Neural-network predictions for real and hypothetical materials (not first-principles results).

Crystal	Method	Remark	Threshold voltage shift [V]
a-SiO2/a-HfO2 interface with Sc–Sn oxide interlayer (cation ratio 75:25)	ML-r2SCAN	a learned potential made the glass; this method failed a lab check; the HfO2 is largely crystalline	-0.148
(Mg,Sc)Ox-inserted amorphous SiO2/HfO2 at a cation dose of 3.6×10¹⁴ cm⁻² (50% Mg, 50% Sc)	ML-r2SCAN	a learned potential made the glass; this method failed a lab check; the HfO2 is largely crystalline	-0.256
a-SiO2/a-HfO2 interface with Tl–Ce oxide interlayer (cation ratio 75:25)	ML-r2SCAN	a learned potential made the glass; this method failed a lab check; the HfO2 is largely crystalline	-0.858
a-SiO2/a-HfO2 interface with Cs–V oxide interlayer (cation ratio 50:50)	ML-r2SCAN	a learned potential made the glass; this method failed a lab check; the HfO2 is largely crystalline	-1.273